Predictions of a model fitted to DFT for possibly hypothetical materials (not simulated directly)

The (010) surface of K2SrZnSb2 [Pmc21] was studied in ML-r2SCAN, where its ionization energy equals 1.85 eV.
the (001) ScSb₇Te₁₂ surface [C2/m, #12] was studied in ML-r2SCAN+D4, where its ionization energy equals 5.15 eV.
Within ML-r2SCAN, the (100) surface of Ag8GaRh7S16 [C2/m] is found to have an ionization energy of 5.37 eV.
the (001) Mg₃K₄I₁₀ surface [I4/mmm, #139] was studied in ML-r2SCAN+rVV10, where its ionization energy equals 5.88 eV.
the (001) TiNiPb₂O₆ surface [C2/m, #12] was studied in ML-r2SCAN, where its ionization energy equals 5.15 eV.
Within ML-r2SCAN, the (201̄) AlIn₂Te₃ surface [C2/m, #12] is found to have an ionization energy of 5.22 eV.
Within ML-r2SCAN, the (112̄3) Hg₂Mg₂SeS₃ surface [R3m, #160] is found to have an ionization energy of 5.76 eV.
Within ML-r2SCAN+rVV10, the (112) Nd₃RbCs₂S₆ surface [P1̄, #2] (remark: 4f levels left out) is found to have an ionization energy of 4.63 eV.
The (103) surface of SrHf2O5 [Immm] was studied in ML-r2SCAN+rVV10, where its ionization energy equals 5.76 eV.
Within ML-r2SCAN+rVV10, the (201) In₂Sr₃As₄ surface [Pnnm, #58] is found to have an ionization energy of 3.75 eV.
Within ML-r2SCAN, the (001) CaKP surface [P4/nmm, #129] is found to have an ionization energy of 2.47 eV.
The (312) surface of Ca3As4S13 [I-4] was studied in ML-r2SCAN, where its ionization energy equals 6.01 eV.
the (101̄0) AgScO₂ surface [P6₃/mmc, #194] was studied in ML-r2SCAN, where its ionization energy equals 5.55 eV.
the (110) W₂VAlO₁₀ surface [P4̄, #81] was studied in ML-r2SCAN, where its ionization energy equals 8.47 eV.
the (001) GaSr₂PN₄ surface [I4̄, #82] was studied in ML-r2SCAN, where its ionization energy equals 3.21 eV.
Within ML-r2SCAN, the (11̄1) Ti₂K₃NH₃OF₁₅ surface [P1, #1] is found to have an ionization energy of 7.98 eV.